crystal	symmetry	system	method	remark	result
ordered AlSb0.5As0.5	I-42d	Sb_Al center, defect formation energy minimized over growth conditions	ML-r2SCAN+rVV10 with HSE06 band edges	further charges may be stable	defect formation energy at the valence band maximum (q = 0) 1.9 eV
MgSnAsP	I212121	Cu_Sn center	ML-r2SCAN+rVV10, against HSE06's band edges	-	depth ΔE of the deepest defect level from the closer of Ec and Ev 0.7 eV